Approximate values from a learned model for possibly hypothetical materials.

Calculations on SrTi0.75Ge0.25O3/AgTaO3 on Ba0.5Pb0.5Zr0.5Ge0.5O3(001) with an ML model of a dielectric-dependent hybrid + spin-orbit coupling (remark: this method failed a lab check) yield a valence band step from AgTaO<sub>3</sub> to SrTi<sub>0.75</sub>Ge<sub>0.25</sub>O<sub>3</sub> of -0.23 eV.

Calculations on LaSc0.75Y0.25O3/PbHfO3 on SrZrO3(001) with an ML model of a dielectric-dependent hybrid + spin-orbit coupling (remark: this method failed a lab check) yield a valence band step from PbHfO<sub>3</sub> to LaSc<sub>0.75</sub>Y<sub>0.25</sub>O<sub>3</sub> of -0.79 eV.

With an ML model of a dielectric-dependent hybrid + spin-orbit coupling, we obtain for the PbHf<sub>0.25</sub>Sn<sub>0.75</sub>O<sub>3</sub>/NaSbO<sub>3</sub> heterojunction, (001) orientation, at the in-plane lattice constant of LaAl<sub>0.5</sub>Ga<sub>0.5</sub>O<sub>3</sub> (remark: this method failed a lab check) a valence band step from NaSbO<sub>3</sub> to PbHf<sub>0.25</sub>Sn<sub>0.75</sub>O<sub>3</sub> of 1.73 eV.

Calculations on PbSn0.75Ti0.25O3/La0.5Y0.5ScO3 on PbSn0.75Ti0.25O3(001) with an ML model of a dielectric-dependent hybrid + spin-orbit coupling (remark: this method failed a lab check) yield a valence band step from La<sub>0.5</sub>Y<sub>0.5</sub>ScO<sub>3</sub> to PbSn<sub>0.75</sub>Ti<sub>0.25</sub>O<sub>3</sub> of 0.61 eV.

Calculations on the KTaO<sub>3</sub>/Sr<sub>0.5</sub>Ca<sub>0.5</sub>Sn<sub>0.25</sub>Ti<sub>0.75</sub>O<sub>3</sub> heterojunction, (001) orientation, at the in-plane lattice constant of BaSnO<sub>3</sub> with an ML model of a dielectric-dependent hybrid + spin-orbit coupling (remark: this method failed a lab check) yield a valence band step from Sr<sub>0.5</sub>Ca<sub>0.5</sub>Sn<sub>0.25</sub>Ti<sub>0.75</sub>O<sub>3</sub> to KTaO<sub>3</sub> of 0.01 eV.

With an ML model of a dielectric-dependent hybrid + spin-orbit coupling, we obtain for the K<sub>0.5</sub>Ag<sub>0.5</sub>TaO<sub>3</sub>/LaAl<sub>0.25</sub>Sc<sub>0.75</sub>O<sub>3</sub> heterojunction, (001) orientation, at the in-plane lattice constant of KTa<sub>0.25</sub>Nb<sub>0.75</sub>O<sub>3</sub> (remark: this method failed a lab check) a valence band step from LaAl<sub>0.25</sub>Sc<sub>0.75</sub>O<sub>3</sub> to K<sub>0.5</sub>Ag<sub>0.5</sub>TaO<sub>3</sub> of 0.16 eV.

With an ML model of a dielectric-dependent hybrid + spin-orbit coupling, we obtain for the β-Al<sub>0.25</sub>In<sub>0.25</sub>Ga<sub>1.5</sub>O<sub>3</sub>/β-Al<sub>1.25</sub>Ga<sub>0.75</sub>O<sub>3</sub> heterojunction, (−201) orientation, at the in-plane lattice constant of β-Ga<sub>2</sub>O<sub>3</sub> (remark: this method failed a lab check) a valence band step from β-Al<sub>1.25</sub>Ga<sub>0.75</sub>O<sub>3</sub> to β-Al<sub>0.25</sub>In<sub>0.25</sub>Ga<sub>1.5</sub>O<sub>3</sub> of 0.40 eV.

Calculations on KTa0.5Nb0.5O3/NaSbO3 on LaScO3(001) with an ML model of a dielectric-dependent hybrid + spin-orbit coupling (remark: this method failed a lab check) yield a valence band step from NaSbO<sub>3</sub> to KTa<sub>0.5</sub>Nb<sub>0.5</sub>O<sub>3</sub> of 0.47 eV.

With an ML model of a dielectric-dependent hybrid + spin-orbit coupling, we obtain for the β-In<sub>0.25</sub>Ga<sub>1.75</sub>O<sub>3</sub>/β-AlGaO<sub>3</sub> heterojunction, (−201) orientation, at the in-plane lattice constant of β-Al<sub>0.25</sub>Ga<sub>1.75</sub>O<sub>3</sub> (remark: this method failed a lab check) a valence band step from β-AlGaO<sub>3</sub> to β-In<sub>0.25</sub>Ga<sub>1.75</sub>O<sub>3</sub> of 0.33 eV.

With an ML model of a dielectric-dependent hybrid + spin-orbit coupling, we obtain for Ba0.5Pb0.5SnO3/K0.5Ag0.5TaO3 on La0.5Bi0.5Al0.5Sc0.5O3(001) (remark: this method failed a lab check) a valence band step from K<sub>0.5</sub>Ag<sub>0.5</sub>TaO<sub>3</sub> to Ba<sub>0.5</sub>Pb<sub>0.5</sub>SnO<sub>3</sub> of -0.02 eV.

With an ML model of a dielectric-dependent hybrid + spin-orbit coupling, we obtain for the PbHf<sub>0.25</sub>Ti<sub>0.75</sub>O<sub>3</sub>/PbZr<sub>0.25</sub>Ge<sub>0.75</sub>O<sub>3</sub> heterojunction, (001) orientation, at the in-plane lattice constant of KTaO<sub>3</sub> (remark: this method failed a lab check) a valence band step from PbZr<sub>0.25</sub>Ge<sub>0.75</sub>O<sub>3</sub> to PbHf<sub>0.25</sub>Ti<sub>0.75</sub>O<sub>3</sub> of 0.17 eV.

With an ML model of a dielectric-dependent hybrid + spin-orbit coupling, we obtain for the AgTa<sub>0.25</sub>Nb<sub>0.75</sub>O<sub>3</sub>/KNbO<sub>3</sub> heterojunction, (001) orientation, at the in-plane lattice constant of BiScO<sub>3</sub> (remark: this method failed a lab check) a valence band step from KNbO<sub>3</sub> to AgTa<sub>0.25</sub>Nb<sub>0.75</sub>O<sub>3</sub> of 0.51 eV.

With an ML model of a dielectric-dependent hybrid + spin-orbit coupling, we obtain for the Ba<sub>0.5</sub>Sr<sub>0.5</sub>HfO<sub>3</sub>/PbZrO<sub>3</sub> heterojunction, (001) orientation, at the in-plane lattice constant of KTa<sub>0.75</sub>Nb<sub>0.25</sub>O<sub>3</sub> (remark: this method failed a lab check) a valence band step from PbZrO<sub>3</sub> to Ba<sub>0.5</sub>Sr<sub>0.5</sub>HfO<sub>3</sub> of -1.16 eV.

With an ML model of a dielectric-dependent hybrid + spin-orbit coupling, we obtain for the La<sub>0.5</sub>Y<sub>0.5</sub>Ga<sub>0.5</sub>Lu<sub>0.5</sub>O<sub>3</sub>/BiAlO<sub>3</sub> heterojunction, (001) orientation, at the in-plane lattice constant of LaScO<sub>3</sub> (remark: this method failed a lab check) a valence band step from BiAlO<sub>3</sub> to La<sub>0.5</sub>Y<sub>0.5</sub>Ga<sub>0.5</sub>Lu<sub>0.5</sub>O<sub>3</sub> of -0.41 eV.

With an ML model of a dielectric-dependent hybrid + spin-orbit coupling, we obtain for the β-Ga<sub>2</sub>O<sub>3</sub>/β-Al<sub>1.5</sub>In<sub>0.5</sub>O<sub>3</sub> heterojunction, (001) orientation, at the in-plane lattice constant of β-AlIn<sub>0.5</sub>Ga<sub>0.5</sub>O<sub>3</sub> (remark: this method failed a lab check) a valence band step from β-Al<sub>1.5</sub>In<sub>0.5</sub>O<sub>3</sub> to β-Ga<sub>2</sub>O<sub>3</sub> of 0.33 eV.

Calculations on the β-Al<sub>1.25</sub>In<sub>0.5</sub>Ga<sub>0.25</sub>O<sub>3</sub>/β-AlYO<sub>3</sub> heterojunction, (010) orientation, at the in-plane lattice constant of β-Al<sub>0.5</sub>Ga<sub>1.5</sub>O<sub>3</sub> with an ML model of a dielectric-dependent hybrid + spin-orbit coupling (remark: this method failed a lab check) yield a valence band step from β-AlYO<sub>3</sub> to β-Al<sub>1.25</sub>In<sub>0.5</sub>Ga<sub>0.25</sub>O<sub>3</sub> of -0.14 eV.